Estimates, from a fitted model

# ML-estimated melting point [K]; ML-estimated bulk modulus [GPa]; ML-estimated enthalpy of formation [eV per atom]; ML-estimated Young's modulus [gigapascals]; ML-estimated highest phonon frequency [cm^-1]
Li<sub>3</sub>CCl<sub>6</sub>: 456 17 -1.42 20 947
AlSi2: 970 90 0.03 110 421
Y3AgIr6: 2074 190 -0.58 200 246
CuFe(SbSe<sub>3</sub>)<sub>2</sub>: 812 35 -0.28 40 261
ZrC0.816N0.144: 3516 220 -1.21 410 581
CaCd<sub>2</sub>: 972 41 -0.32 56 172
Pb<sub>2</sub>CuI<sub>6</sub>: 645 16 -0.51 19 139
Bi2Se: 813 46 -0.18 49 143
Eu<sub>6</sub>CrO<sub>12</sub>: 2001 150 -3.17 140 656
CuAlZn<sub>2</sub>Se<sub>6</sub>: 1159 47 -0.68 57 388
ZrTi2: 1720 100 -0.04 100 223
IF3: 355 13 -1.33 23 601
Ca<sub>3.71</sub>La<sub>0.29</sub>Bi<sub>3</sub>: 1571 42 -0.98 53 194
Zn<sub>17</sub>Ga<sub>2</sub>: 687 75 -0.05 100 220
ZnAg2GeS4: 1175 62 -0.49 56 395
EuMgSiS<sub>4</sub> (Ama2): 1411 48 -1.62 61 528